# Approximate values from a learned model for materials that may not exist (not first-principles results)

CaNi2Sb2 in Pca21 by ML-DFT (r2SCAN) -> estimated band gap 0.00 eV
AuCTi2 in #129 by ML-DFT (r2SCAN) -> estimated band gap 0.00 eV
SiTi9V2 in #123 by ML-DFT (r2SCAN) -> estimated band gap 0.00 eV
NiPd3As3 in Pnma by ML-DFT (r2SCAN) -> estimated band gap 0.00 eV
La4Mg6ZnZr5 in #194 by ML-DFT (r2SCAN) -> estimated band gap 0.00 eV
CrO6PuSb in #163 by ML-r2SCAN+U -> estimated band gap 1.18 eV
Hf2O3Se in #164 by ML-r2SCAN+rVV10 -> estimated band gap 2.13 eV
MgTe5Zn4 in #156 by ML-r2SCAN+rVV10 -> estimated band gap 1.81 eV
BaAg2ThF8 in C2 by ML-DFT (r2SCAN) -> estimated band gap 3.02 eV
PtSi2Ti2 in #127 by ML-DFT (r2SCAN) -> estimated band gap 0.00 eV
FePt2Rh3 in #123 by ML-DFT (r2SCAN) -> estimated band gap 0.00 eV
Sr5CaLaAl2Zn5 in I4/mmm by ML-DFT (r2SCAN) -> estimated band gap 0.00 eV
Cr2Pd9SiTi6 in #71 by ML-DFT (PBEsol) -> estimated band gap 0.00 eV
Ti2AlAs2O7 in P4/ncc by ML-r2SCAN+U -> estimated band gap 1.01 eV
N3V4 in #166 by ML-DFT (r2SCAN) -> estimated band gap 0.00 eV
B2BiSc5 in #140 by ML-DFT (r2SCAN) -> estimated band gap 0.00 eV